Machine-learning estimates for known or invented materials:

amorphous As19Ge16Se21S44 | ML-HSE06 hybrid DFT (remark: a learned potential made the glass) | estimated gap without tail states 2.7 eV
Pm-3m HfIr3(110) on R3c BiAlO3(11-20) | ML-r2SCAN+rVV10 with HSE06 band edges (remark: this method failed a lab check) | electron barrier 1.2 eV
tetragonal NaMgAs(001) on a cubic CoSi₂(110) substrate | ML-r2SCAN+rVV10 (remark: this method failed a lab check) | work of separation 0.7 J/m²
Ca₄Hf₆ScFe₄C₄ (space group Cm, #8) | ML-r2SCAN meta-GGA | shear modulus 40 GPa
glassy germanium-silicon-antimony-sulfur (29 at.% Ge, 11 at.% Si, 15 at.% Sb and 45 at.% S) | ML-HSE06 hybrid DFT (remark: a learned potential made the glass) | estimated gap without tail states 1.9 eV
Au/GaN(0001̄) stack | ML-r2SCAN with HSE06 band edges (remark: this method failed a lab check) | electron barrier 2.1 eV
LiEu(SO₄)₂ (space group P4̄n2, #118), (001)-oriented surface | ML-r2SCAN meta-GGA | surface energy 0.4 J/m²
Hf₄AlC₂Se (space group P6̄m2, #187) | ML-r2SCAN meta-GGA | plasma energy in r2SCAN 3.5 eV